Sc3In on amorphous ZrO2 / ML-r2SCAN (remark: a learned potential made the glass) / unrelaxed work of separation: 4.27 J m⁻²
crystalline YCaN₂ electrode on a-Al₂O₃, interfacial oxygen 2 nm⁻² / ML-r2SCAN (remark: a learned potential made the glass) / unrelaxed work of separation: 3.15 J m⁻²
Ir₃La electrode on a-Al₂O₃ / ML-r2SCAN (remark: a learned potential made the glass) / unrelaxed work of separation: 1.98 J m⁻²
Ca3W on amorphous ZrO2 / ML-r2SCAN (remark: a learned potential made the glass) / unrelaxed work of separation: 3.43 J m⁻²